Surrogate-model predictions for real and hypothetical materials (not simulated directly)

ScBi2Na3S6 (space group C2/m); ML-DFT (r2SCAN); highest zone-centre LO frequency 313 1/cm
In2TeSe (space group P-6m2); ML-r2SCAN and r2SCAN+rVV10; electronic polarizability 20.8 Å³ per formula unit
P12H18O7 (space group P-1); ML-r2SCAN+rVV10 shifted to the HSE06 gap; birefringence in the long-wavelength limit 0.103
AlCu2Ca (space group P6_3/mmc); ML-DFT (r2SCAN); worst-axis ρ0λ 29.4 ×10⁻¹⁶ Ω m²